# Surrogate-model predictions for materials that may not exist

MgTe in F-43m, Al on Mg's site / ML-r2SCAN+rVV10 with HSE06 band edges (remark: further charges may be stable) / (0/+) defect level above the top of the valence band: 2.86 eV
monolayer MoSSe (S side down) on TiTe2 / ML-r2SCAN+rVV10 with HSE06 band edges (remark: this method failed a lab check) / Schottky barrier height for electrons: 0.63 eV
MgS1−xSex (x = 0.4375)/magnesium sulfide interface, pseudomorphic on Ge(001) / ML-HSE06+SOC (remark: this method failed a lab check) / conduction band discontinuity ΔE_c (positive if higher in MgS): 0.10 eV
LiTi(SO4)(OH) in P21/c / ML-r2SCAN+U / electron effective mass m*: 6.1 m_e
germanium/In0.5625Ga0.4375P0.375Sb0.625 interface, pseudomorphic on In0.5625Al0.4375P(110) / ML-HSE06+SOC (remark: this method failed a lab check) / conduction band discontinuity ΔE_c (positive if higher in In0.5625Ga0.4375P0.375Sb0.625): -0.09 eV
RbNaHg2I6 in R3 / ML-r2SCAN and r2SCAN+rVV10 / total (electronic + ionic) dielectric constant: 9.1
BaZn6Sn4 in P-6m2, #187 / ML-r²SCAN / predicted E_g: 0.00 eV
glassy Co–Sn–B (19 at.% Co, 11 at.% Sn and 70 at.% B) / ML-r²SCAN (remark: a learned potential made the glass; the modulus is about 15% above a fully relaxed glass's) / elastic modulus: 162 GPa
tripotassium phosphide (K3P) in P6_3/mmc, #194, (10-10) surface, from the bulk band edges / ML-r2SCAN+rVV10 / ionization potential: 2.05 eV
BiAlO3 in Pnma, #62, (101) surface, from the bulk band edges / ML-HSE / ionization potential: 5.97 eV
stillwellite-type barium borophosphate, Be at the B position (Be_B) / ML-HSE (remark: further charges may be stable) / (-/0) defect level above the top of the valence band: 0.94 eV
scheelite-type sodium rhenate(VII) / ML-r²SCAN / electronic contribution to the dielectric constant: 2.98
Ca2ScIn in P4/mmm / ML-r²SCAN / predicted E_g: 0.00 eV
LaZn2GaAl in Imm2, #44 / ML-r²SCAN / free-carrier plasma frequency: 4.53 eV
magnesium (0001)–silica (100) (rutile structure) interface / ML-r2SCAN+rVV10 (remark: this method failed a lab check) / work of separation W_sep: 0.23 J/m²
CuGa5S8 in P-42m, #111 / ML-r²SCAN / hole mass: 1.73 m_e
Sn in Co at 650 K / ML-r²SCAN / free energy of grain boundary segregation: -0.64 eV
MgNiTe6W6O26 in Pm / ML-r2SCAN, quasi-harmonic to first order / r2SCAN-calculated average linear thermal expansivity at T = 300 K: 6.4 ppm/K
CrRu5Ir6 in Cmmm / ML-r²SCAN / ΔH_f: -0.07 eV/atom
Ca8Se5Y in I-4, #82 / ML-r2SCAN+rVV10 / ΔH_f: -1.56 eV/atom
BaSi6 on Si(111) / ML-r²SCAN / interfacial energy: 0.14 J/m²
Mg2PdCu2 in R-3m / ML-r²SCAN / bulk elastic modulus: 96 GPa
glassy germanium strontium oxide (Sr/(Ge+Sr) = 0.15) / ML-HSE (remark: a learned potential made the glass) / predicted bandgap with tail states: 4.51 eV
BiZnAgF6 in P-31c, (10-12) surface / ML-r2SCAN+U / γ_surf: 0.33 J/m²